# Predictions of a model fitted to DFT for possibly hypothetical materials

Compound  Space group  System  Theory  Remark  Result
trigonal Y3Sb2As  P-3m1  -  ML-HSE06 with spin-orbit coupling  -  estimated bandgap energy 0.00 eV
monoclinic La2Ni2Ge2C  C2/m  -  ML-r2SCAN  -  unscreened plasma frequency 3.25 eV
bilayer of SeTe  -  -  ML-r²SCAN+rVV10  this method failed a lab check  work of adhesion (Wad) 0.351 J m-2
orthorhombic Y3Zr2InSi2 (1 1 2)  Cmcm  -  ML-r2SCAN  -  workfunction 3.49 eV
GaAs1−xSbx (x = 0.5625)/AlAs1−xSbx (x = 0.5) heterostructure on GaAs(001)  -  -  ML-HSE06 with spin–orbit coupling  this method failed a lab check  barrier height for electrons going from GaAs0.4375Sb0.5625 to AlAs0.5Sb0.5 -0.19 eV
LaHg3As3  Ama2  -  ML-r²SCAN+rVV10  -  formation enthalpy -0.43 eV atom⁻¹
ErAu on Ge(111)  -  -  ML-r2SCAN  -  γ_int 0.09 J m-2
tetragonal Ba3Co2O7  I4/mmm  -  ML-r2SCAN  -  unscreened plasma frequency 2.36 eV
In4SbP3  P-43m  neutral Sb vacancy, Sb-rich  ML-r²SCAN+rVV10  -  E_form 2.47 eV
amorphous Al0.39Si0.36Hf0.25O1.805  -  -  ML-r²SCAN+rVV10  a learned potential made the glass  dens. 4.48 g/cm³
monoclinic LiZnAlTe3  Cc  -  ML-r2SCAN  -  ε(0) 8.8
triclinic Ir2AsTe5  P-1  -  ML-r²SCAN+rVV10  -  formation enthalpy -0.22 eV atom⁻¹